Estimates from a network trained on simulations for known or invented materials.

With ML-r2SCAN, we obtain for Ir4Ni10Ta4SeO (space group No. 1) an electrical resistivity at 300 K of 70 micro-ohm cm. With ML-PBEsol, we obtain for Sn2Zn2La (space group No. 139) an electrical resistivity at 300 K of 27.6 micro-ohm cm. Calculations on YNi4Si3 (space group No. 6) with ML-PBEsol yield an electrical resistivity at 300 K of 22.2 micro-ohm cm. Calculations on Zr3Ti4Mn8Rh (space group Cc) with ML-r2SCAN yield an electrical resistivity at 300 K of 117 micro-ohm cm. Calculations on Nd9Sb6H2 (space group No. 64) with ML-r2SCAN yield an electrical resistivity at 300 K of 105 micro-ohm cm. Calculations on Ca5In5Si4Ag2Pd3 (space group No. 12) with ML-r2SCAN yield an electrical resistivity at 300 K of 28.7 micro-ohm cm. Calculations on Ti2HfSi (space group No. 63) with ML-PBEsol yield an electrical resistivity at 300 K of 44.4 micro-ohm cm. Calculations on In5Al2Y4La2Ba8 (space group No. 71) with ML-PBEsol yield an electrical resistivity at 300 K of 208 micro-ohm cm. Calculations on Sc4Be2Si2AgTe14 (space group No. 156) with ML-PBEsol yield an electrical resistivity at 300 K of 79 micro-ohm cm. Calculations on Bi2Sn2NiAlTi16 (space group No. 8) with ML-PBEsol + spin-orbit coupling yield an electrical resistivity at 300 K of 210 micro-ohm cm. With ML-PBEsol, we obtain for HgTl (space group No. 2) an electrical resistivity at 300 K of 27.2 micro-ohm cm. Calculations on Y2Cu3In5 (space group Cmc21) with ML-r2SCAN yield an electrical resistivity at 300 K of 31.7 micro-ohm cm. Calculations on ZrCoIrGa (space group F-43m) with ML-r2SCAN yield an electrical resistivity at 300 K of 30.3 micro-ohm cm. With ML-PBEsol, we obtain for Co2AgTe4 (space group No. 227) an electrical resistivity at 300 K of 63 micro-ohm cm. With ML-PBEsol + spin-orbit coupling, we obtain for Pt3Y (space group No. 221) an electrical resistivity at 300 K of 15.2 micro-ohm cm. Calculations on Yb2EuMg4Si2Au2 (space group No. 2) with ML-PBEsol yield an electrical resistivity at 300 K of 40.3 micro-ohm cm.